## face-centered cubic Pt(111) on hexagonal ScAl$_{3}$C$_{3}$(0001), fit 2
ML-r²SCAN+rVV10 results
remark: this method failed a lab check
ideal work of separation (W$_{sep}$): 3.0 J/m^2

## Pd$_{3}$IrC (Pm$\bar{3}$m)
ML-r2SCAN results
remark: without LO-TO splitting
top zone-centre optical mode: 501 cm^-1